Estimates for ideal, clean interfaces

compound  theory  remark  work of separation [J/m2]
niobium phosphide (103)/silver (100) stack  ML-estimated r²SCAN+rVV10  -  1.91
Mo2GaC (0001)/tin telluride (100) stack  ML-estimated r²SCAN+rVV10  this method failed a lab check: work of separation  2.95
Pnma CaTiO3(001) on Pnma LaAsTe(001)  ML-estimated r²SCAN+rVV10  -  0.85
AgCd2GaS4 (010)/magnesium antimonide (10-11) stack  ML-estimated r²SCAN+rVV10  -  0.63
cobalt monogermanide (100)/cesium hexafluorogermanate (110) stack  ML-estimated r²SCAN+rVV10  this method failed a lab check: work of separation  0.37
thorium mononitride (100)/Sr2Ru3O10 (10-1) stack  ML-estimated r²SCAN+rVV10  -  5.33
cerium (001)/tantalum pentoxide (111) (B-type pentoxide type)  ML-estimated r²SCAN+rVV10  this method failed a lab check: a work of adhesion's change between two substrates  2.17
yttrium diboride (10-11)/discandium carbide (10-10) stack  ML-estimated r²SCAN+rVV10  -  1.81
indium (101)/silica (100) (rutile structure)  ML-estimated r²SCAN+rVV10  this method failed a lab check: a work of adhesion's change between two substrates  0.33
P4/mbm Nb3Si2(100) on C2/m Ta2Te3(20-1)  ML-estimated r²SCAN+rVV10  -  1.64
ruthenium aluminide (110)/yttrium phosphate (100) (zircon type)  ML-estimated r²SCAN+rVV10  this method failed a lab check: a work of adhesion's change between two substrates  0.81
ThIr5 (10-10)/ruthenium aluminide (100) stack  ML-estimated r²SCAN+rVV10  -  4.88
palladium (110)/PaAs2 (001) stack  ML-estimated r²SCAN+rVV10  -  3.19
Im-3m Mo(110) on C2/m HgCdO2(11-1)  ML-estimated r²SCAN+rVV10  this method failed a lab check: work of separation  2.93
IrGe (011)/trigonal silica (10-10) stack  ML-estimated r²SCAN+rVV10  this method failed a lab check: work of separation  1.81
SrTl (110)/bcc tungsten (100) stack  ML-estimated r²SCAN+rVV10  -  2.39
tungsten carbide (10-10)/CaMg2As2 (10-11) stack  ML-estimated r²SCAN+rVV10  this method failed a lab check: work of separation  1.04
RbLaS2 (10-11)/aluminum fluoride (11-20) stack  ML-estimated r²SCAN+rVV10  -  0.93
hexagonal lanthanum (0001)/iron(II,III) oxide (111) stack  ML-estimated r²SCAN+rVV10  -  2.64
Ti2InN (10-10)/Nb2AlC (10-10) stack  ML-estimated r²SCAN+rVV10  -  4.22
aluminum (111)/sodium phosphide (0001) stack  ML-estimated r²SCAN+rVV10  this method failed a lab check: work of separation  0.68
platinum ditelluride (0001)/Ta5Ge3 (110) stack  ML-estimated r²SCAN+rVV10  -  1.91
silver metagermanate (001)/zirconium triselenide (001) stack  ML-estimated r²SCAN+rVV10  -  0.74
Mo3B2 (100)/dimolybdenum carbide (111) stack  ML-estimated r²SCAN+rVV10  -  5.18